Machine-learning estimates, not calculations

Formula  Case  Method  Remark  +8/+6 level below the conduction band minimum [eV]
m-HfO2  S_O-Be_i complex  surrogate HSE06  shallow levels aren't counted  5.03